Machine-learning estimates, not calculations

formula & method & remark & work per unit area to separate the interface into two free surfaces [J/m2] \\
\hline
Cmcm BaZnOS(010) on R-3m RbLuS2(10-14) & ML-predicted r2SCAN+rVV10 & - & 0.47 \\
MgO2H2(0001) with a Ti2N(210) overlayer & ML-predicted r2SCAN+rVV10 & this method failed a lab check: work of separation & 0.88 \\
PrMg2(110) with a Cu(110) overlayer & ML-predicted r2SCAN+rVV10 & - & 2.73 \\
Ag3Sn(100) with a CuTe(001) overlayer & ML-predicted r2SCAN+rVV10 & - & 0.56 \\
Al4CO4(010) with a BaTiF6(11-20) overlayer & ML-predicted r2SCAN+rVV10 & - & 0.74 \\
YI3(0001) with a K2O(111) overlayer & ML-predicted r2SCAN+rVV10 & - & 0.24 \\
Pm-3m ZrRh3(100) on P-3m1 Pr2O2S(01-11) & ML-predicted r2SCAN+rVV10 & this method failed a lab check: work of separation & 1.94 \\
Rb2TeCl6(110) with a Nb3Al2C(110) overlayer & ML-predicted r2SCAN+rVV10 & this method failed a lab check: work of separation & 2.06 \\